Rough figures, taken from calculations and perturbed at random.

The approximate r²SCAN+rVV10 with HSE06 band edges functional places the conduction band lineup (CaMoO4 measured from GeAsSe) for the CaMoO4(001)/GeAsSe(001) heterojunction at 0.1 eV.
With the approximate r²SCAN+rVV10 with HSE06 band edges functional, the conduction band lineup (In6WO12 measured from Pr2O2S) for the In6WO12(11-20)/Pr2O2S(01-11) heterojunction (remark: 4f levels left out) works out to about -1.9 eV.
Within the approximate r²SCAN+rVV10 with HSE06 band edges approximation, the conduction band lineup (Si2N2O measured from AlGaN2) for Cmc21 Si2N2O(110) on Pmc21 AlGaN2(010) [wurtzite (10-10)] takes the value 2.0 eV.
In the approximate r²SCAN+rVV10 with HSE06 band edges description of the Y2Ge2O7(100)/SrY2O4(100) heterojunction, the conduction band lineup (Y2Ge2O7 measured from SrY2O4) is -1.02 eV.
Approximate r²SCAN+rVV10 with HSE06 band edges puts the conduction band lineup (LaGaO3 measured from BeO) for the LaGaO3(110)/BeO(0001)A heterojunction at about -0.88 eV.
With the approximate r²SCAN+rVV10 with HSE06 band edges functional, the conduction band lineup (As2Te3 measured from ZnF2) for the As2Te3(001)/ZnF2(100) heterojunction works out to -0.33 eV.
For the NaF(100)/MgTe2(100) heterojunction, approximate r²SCAN+rVV10 with HSE06 band edges gives the conduction band lineup (NaF measured from MgTe2) as 4.04 eV.
[approximate r²SCAN+rVV10 with HSE06 band edges] The conduction band lineup (BiInO3 measured from PbZrO3) for Pna21 BiInO3(010) on Pbam PbZrO3(100) is -0.51 eV.
Our approximate r²SCAN+rVV10 with HSE06 band edges estimate of the conduction band lineup (Sb2S3 measured from BaTiO3) for the Sb2S3(100)/rhombohedral BaTiO3(11-20) heterojunction is about 0.4 eV.
Estimated conduction band lineup (La2O3 measured from Ag2BaS2) for the trigonal La2O3(0001)/Ag2BaS2(0001) heterojunction (approximate r²SCAN+rVV10 with HSE06 band edges): 1.70 eV.
The approximate r²SCAN+rVV10 with HSE06 band edges prediction for the conduction band lineup (SrMg2Bi2 measured from Ta2O5) of P-3m1 SrMg2Bi2(0001) on C2/c Ta2O5(100) is 0.69 eV.
Note on the SrSb2O6(10-11)/MgAl2Se4(0001) heterojunction: conduction band lineup (SrSb2O6 measured from MgAl2Se4) with approximate r²SCAN+rVV10 with HSE06 band edges is -0.24 eV.
Entry for the ZnO(10-10)/RhF3(01-12) heterojunction: approximate r²SCAN+rVV10 with HSE06 band edges conduction band lineup (ZnO measured from RhF3) = -0.8 eV.
Density functional theory with approximate r²SCAN+rVV10 with HSE06 band edges puts the conduction band lineup (TiO2 measured from Mg3NF3) for the TiO2(100) [P4_2/mnm]/Mg3NF3(100) heterojunction at about -2.9 eV.
The approximate r²SCAN+rVV10 with HSE06 band edges functional places the conduction band lineup (Cu2ZnGeTe4 measured from AgAlSe2) for the Cu2ZnGeTe4(100)/AgAlSe2(101) heterojunction at about -0.93 eV.
Going by approximate r²SCAN+rVV10 with HSE06 band edges, the conduction band lineup (Ag3PS4 measured from CaMoO4) for the Ag3PS4(010)/CaMoO4(112) heterojunction should be about 0.06 eV.
Result for the LaYO3(001)/Rb2Te(110) heterojunction, approximate r²SCAN+rVV10 with HSE06 band edges level, conduction band lineup (LaYO3 measured from Rb2Te): 2.7 eV.
